Estimated by a model fitted to DFT

Within ML-predicted HSE06 hybrid DFT, the complex formed by a vanadium atom occupying a Si lattice site and Cu in an interstitial position in 4H-CSi is found to have a binding energy (positive if they attract) (vanadium_Si(-1) + Cu_i(+1) → vanadium_Si–Cu_i(0)) of 1.29 eV.
S on Si's site next to interstitial Cr in diamond cubic Si (space group Fd-3m) was studied in surrogate HSE06 hybrid DFT, where its binding energy (positive if they attract) (Fermi level at the conduction band's bottom) equals 1.4 eV.